SrF₂(111) [Fm3̄m]/GeAsSe(001) [Pnna] stack
functional: ML-r2SCAN+rVV10 with HSE06 band edges
valence offset (film less substrate): -3.36 eV

SnO₂(110) [P4₂/mnm]/BiLaO₃(100) [Pnma] stack
functional: ML-r2SCAN+rVV10 with HSE06 band edges
valence offset (film less substrate): -1.61 eV

Mg₂Ge(110) [Fm3̄m]/GaN(101̄0) [P6₃mc] stack
functional: ML-r2SCAN+rVV10 with HSE06 band edges
valence offset (film less substrate): 2.19 eV

P-4m2 Ga2AsP(100) [zincblende (110)] on Fm-3m BaO(100)
functional: ML-r2SCAN+rVV10 with HSE06 band edges
valence offset (film less substrate): 1.37 eV